Predictions of a model fitted to DFT for real and hypothetical materials.

Ti₂Nb₄Mo₃ (space group P-3m1) / ML-DFT (r2SCAN) / optical reflectivity R at 550 nm 57.9 %
Co5Au (space group P-62m) / ML-DFT (r2SCAN) / optical reflectivity R at 550 nm 68.7 %
NbAu₂Zn₈ (space group Immm) / ML-DFT (r2SCAN) / optical reflectivity R at 550 nm 57.4 %
PuPt2Ga2 (space group I4/mmm) / ML-DFT (r2SCAN) / optical reflectivity R at 550 nm 54.3 %
VAl₃ (space group Pm-3m) / ML-DFT (r2SCAN) / optical reflectivity R at 550 nm 50.3 %
ZnSc₃O₂ (space group P6₃/mmc) / ML-DFT (r2SCAN) / optical reflectivity R at 550 nm 54.5 %
Y2Pt2Ta3 (space group C2/m) / ML-DFT (r2SCAN) / optical reflectivity R at 550 nm 54.2 %
Hf₂V₆GaFe₃Ir₄ (space group I4/mmm) / ML-DFT (r2SCAN) / optical reflectivity R at 550 nm 56.4 %